Formula & Symmetry & Method & Estimated E$_g$ [eV] \\
\hline
BiCoO3 & P21/c & ML-HSE & 2.47 \\
Cu$_2$KCs$_2$Cl$_6$ & C2/m, monoclinic & ML-HSE & 0.00 \\
SnZrHf$_2$O$_8$ & P$\bar{4}$m2, tetragonal & ML-G0W0 with spin-orbit coupling & 5.93 \\
Sn$_2$CuCaLiTe$_4$ & R3m, rhombohedral & ML-HSE & 1.14 \\